Estimates for ideal, clean interfaces

Calculations on a film of Pd2Si (10-10) on fcc Co (111) with ML-estimated r2SCAN+rVV10 yield a work per unit area to separate the interface into two free surfaces of 3.4 J m-2.